Surrogate-model predictions

Crystal, Symmetry, System, Functional, Remark, Result
ceria (CeO2), Fm-3m, nearest-neighbour pair of substitutional Al on the Ce site and Al substituting for Ce, ML-HSE06, -, binding energy (positive if they attract) (Al_Ce(+1) + Al_Ce(+1) → Al_Ce–Al_Ce(+2)) 1.54 eV
zinc-blende CdTe, -, substitutional Sc on the Cd sublattice next to Zn replacing a Cd atom, ML-HSE06, -, fixed-charge binding energy for Sc_Cd(+1) + Zn_Cd(0) → Sc_Cd–Zn_Cd(+1) 0.04 eV
alpha-quartz SiO2, P3221, "extra, interstitial sodium atom beside magnesium at a silicon site", ML-HSE06, -, binding energy for all-neutral constituents 6.93 eV
2H-MoS2, -, O on S's site next to interstitial Fe, estimated HSE06, shallow levels aren't counted, thermodynamic +2/+1 level above the valence band 0.37 eV